Estimates, from a fitted model

# ML-estimated band gap [eV]; ML-estimated Debye temperature Θ_D [K]; ML-estimated thermal conductivity [W m⁻¹ K⁻¹]; ML-estimated bulk modulus [GPa]; ML-estimated point of fusion [kelvin]
Zn0.11Mg0.89Ga2O4 (zinc magnesium gallium oxide) | 5.31 610 10.0 190 2000
Sc0.2Y0.8TlSe2 | 1.35 194 0.92 43 1500
KHoSi2O6 | 6.72 449 2.59 71 1700
Co3Si0.02Sn0.98InS2 | 0.35 358 2.61 110 1200
Ag2CdSnS4 (silver cadmium tin sulfide) | 1.82 204 0.97 51 1200
K3S11SbV2 | 1.69 210 1.00 18 820
CsPb0.8Cd0.2Br3 | 2.61 124 0.238 16 810
Na3CaMnN3 (sodium calcium manganese nitride) | 1.02 424 3.55 57 1200
Rb2AgBiBr5.7I0.3 | 2.14 137 0.318 22 770
BiCo2O6P | 2.94 381 2.09 90 1400
cubic Tl4TiSe4 (thallium titanium selenide) (space group F-43c, #219) | 1.34 117 0.308 22 790
Cs2Mg3S4 (cesium magnesium sulfide) | 4.36 245 1.24 29 1500
GaVO4 | 3.03 514 3.86 110 1300
Na3Sb0.2Ir0.8N6O12 | 2.44 267 1.65 25 550
IMg2N | 3.29 335 3.50 66 1400
SnFeNi0.85Co0.15O4 | 2.35 453 4.84 170 1700